# Values estimated by a neural network for known or invented materials (not simulated directly)

TcZr/Al₂O₃ interface; ML-DFT-r2SCAN (remark: a learned potential made the glass; this method failed a lab check); effective work function 3.74 eV
C9H13N5O6 (space group P-1); ML-r²SCAN+rVV10; hole effective mass 11.1 m_e
AgMo/HfO₂ interface; ML-DFT-r2SCAN (remark: a learned potential made the glass); ideal work of separation with unrelaxed surfaces 0.81 J m-2
CsRb₂TeF (space group #123); ML-r²SCAN+rVV10; average electron effective mass 0.31 m_e
Fe₃Ge (space group #194); ML-DFT-PBEsol; electrical resistivity at 300 K 23.3 uOhm cm
Im-3m Nb(110) on P-62m Pd2Si(0001); ML-r²SCAN+rVV10 (remark: this method failed a lab check); work of separation 3.96 J m-2
Cu₄Ni₇Zn (space group #123); ML-DFT-r2SCAN; estimated band gap 0.00 eV
3C-Ag, isolated Mn solute atom; ML-DFT-r2SCAN; solution enthalpy referenced to the pure solute element 0.21 eV
ordered Ba₂.₂₅Ca₀.₇₅FeN₃ (space group #63); ML-DFT-HSE06; estimated band gap 1.21 eV
SrV2O4 (space group I41/a); ML-r²SCAN+U; E_f -2.72 eV/atom
Ge₄₀S₃₂Ga₂₂As₆ glass; ML-DFT-HSE06 (remark: a learned potential made the glass); estimated band gap E_g excluding band-tail states 1.89 eV
Ag2SnGeS4 (space group Pmn21); ML-DFT-r2SCAN; electronic part of the relative permittivity (ε_el) 7.76